# ML estimates for known or invented materials

- Sr3MnCeO7 (C2/m, No. 12): ML-r2SCAN+U maximum sphere-projected spin moment 2.6 Bohr magnetons
- Ag4Sn2Te5 (R-3m): ML-r2SCAN+rVV10 E_form (SOC) -0.1 eV/atom
- AgAlCl4 (P-42c, No. 112): ML-r2SCAN with spin–orbit coupling spin splitting of the valence band 1.1 meV
- MgIr (Pm-3m): ML-r2SCAN meta-GGA R at λ = 633 nm 67 %